We used a machine-learned model to estimate what the named method would give for every value below; these are not calculations or measurements. Some random noise has been added.

Entry for a complex of one Ni atom adsorbed on the sheet and one P atom in place of a host Se atom at nearest-neighbour separation in single-layer WSe2 (remark: all defects neutral): ML-estimated HSE defect-defect binding energy = 2.46 eV.
The short answer is that the ML-estimated HSE E_bind for neutral pair from neutral constituents (positive = bound) for the Tiᵢ–Bᵢ pair in rhombohedral LAO (R3̄c) is about 1.5 eV.
For a system consisting of a P–Mn defect pair (P_O–Mn_Hf) in hafnon (hafnium silicate), the ML-estimated HSE association energy (energy cost of separating the pair) for neutral pair from neutral constituents is about 3.8 eV.
The ML-estimated HSE number for the E_bind (positive means attraction) for neutral pair from neutral constituents of Br on O's site next to Sb on Zn's site in wurtzite ZnO (P63mc) is -0.3 eV.
The predicted E_bind for neutral pair from neutral constituents (isolated defects minus complex) for gold at the silicon position paired with the hydrogen interstitial in 3C-silicon carbide (F-43m), using ML-estimated HSE, is 2.28 eV.
Within ML-estimated HSE, the binding energy for Si occupying one Se site in the first coordination shell of a vacancy on the Se sublattice in single-layer WSe2 (remark: all defects neutral) comes to about 0.44 eV.
For the complex binding energy (positive = bound) for neutral pair from neutral constituents for Se on O's site next to interstitial Mo in tetragonal SrTiO3 (I4/mcm), the ML-estimated HSE value is 0.8 eV.
The ML-estimated HSE data give the pair binding energy (energy released on pairing) for neutral pair from neutral constituents for interstitial Ag next to interstitial Li in wurtzite GaN (P63mc) as 1.6 eV.
In this work, the binding energy (positive if they attract) (between neutral defects) for the (V_Ge–As_Ge) defect complex in α-quartz GeO2 at the ML-estimated HSE level is 4.8 eV.
With exchange and correlation described by ML-estimated HSE, the binding energy (positive if they attract) (between neutral defects) for H_Te-Zn_i in CdTe is about 1.88 eV.
For a vacancy on the In sublattice complexed with substitutional Al on the Zn site in indium gallium zinc oxide (#10, long-range-ordered alloy), the ML-estimated HSE association energy for neutral pair from neutral constituents (isolated defects minus complex) is 2.81 eV.
The ML-estimated HSE prediction for the E_b for neutral pair from neutral constituents (positive means attraction) of the (Hf_Ge + Sb_Ge) complex in α-quartz germanium(IV) oxide (P3₁21) is 1.1 eV.
In ML-estimated HSE, the pair binding energy for neutral pair from neutral constituents (positive means attraction) associated with the (Cl_C–S_i) defect complex in zinc-blende silicon carbide is 2.2 eV.
For the association energy (> 0 is attractive) for neutral pair from neutral constituents of the tantalum interstitial complexed with an antimony substitutional on sulfur in 2H-tungsten disulfide, ML-estimated HSE yields 1.2 eV.
We report the ML-estimated HSE binding energy of the complex (> 0 is attractive) for neutral pair from neutral constituents for As on Si's site next to Be on N's site in Si2N2O (Cmc21) as about 5.2 eV.
The ML-estimated HSE E_b (neutral defects, positive means attraction) for a F vacancy paired with Li at an interstitial site in cubic CaF₂ is 1.75 eV.
